{"formula": "Sc5As2O2", "sg": "Cmce", "case": "neutral O vacancy, O-rich", "xc": "ML-r²SCAN", "formation energy [eV]": 6.30}
{"formula": "B₂Rh₅Sc₂Ti", "sg": "P4/mbm", "case": "neutral Ti vacancy (V_{Ti}), Ti-rich regime", "xc": "ML-r²SCAN", "formation energy [eV]": 3.02}